CsAl3(SeO3)2F6 (Fd-3m) by ML-DFT (r2SCAN) => highest phonon frequency 908 cm-1
Gd4GeO8 (Pnma) by ML-DFT (r2SCAN) => highest phonon frequency 779 cm-1
monoclinic Ca$_{5}$PbO$_{2}$F$_{10}$ (C2/m) by ML-DFT (r2SCAN) => highest phonon frequency 623 cm-1
monoclinic Rb$_{2}$SiGeO$_{5}$ (C2/c) by ML-r²SCAN+rVV10 => highest phonon frequency 1062 cm-1
orthorhombic Mg$_{3}$RuO$_{5}$ (Cmcm) by ML-DFT (r2SCAN) => highest phonon frequency 740 cm-1
Al5InGe2O8F8 (P2) by ML-DFT (r2SCAN) => highest phonon frequency 917 cm-1
triclinic SrV$_{2}$O$_{2}$F$_{8}$ (P$\bar{1}$) by ML-r²SCAN+rVV10 => highest phonon frequency 1119 cm-1
Cs5SiO4(OH) (C2/m) by ML-DFT (r2SCAN) => highest phonon frequency 3361 cm-1
rhombohedral Na$_{2}$GeTeS$_{6}$ (R3) by ML-DFT (r2SCAN) => highest phonon frequency 400 cm-1
tetragonal FrInFe$_{3}$Ge$_{3}$H$_{16}$ (P$\bar{4}$b2) by ML-DFT (r2SCAN) => highest phonon frequency 2258 cm-1
trigonal Bi$_{4}$SnS$_{7}$ (P$\bar{3}$m1) by ML-r²SCAN+rVV10 => highest phonon frequency 270 cm-1
tetragonal CsTlCl$_{4}$ (I4$_{1}$/a) by ML-r²SCAN+rVV10 => highest phonon frequency 308 cm-1
tetragonal MgAl$_{2}$S$_{4}$ (I$\bar{4}$) by ML-r²SCAN+rVV10 => highest phonon frequency 518 cm-1
monoclinic BaAg$_{2}$GeSe$_{2}$S$_{2}$ (C2) by ML-r²SCAN+rVV10 => highest phonon frequency 397 cm-1
orthorhombic LaGaO$_{3}$ (Pnma) by ML-DFT (r2SCAN) => highest phonon frequency 693 cm-1
tetragonal HfZrGe (I4/mmm) by ML-DFT (r2SCAN) => highest phonon frequency 252 cm-1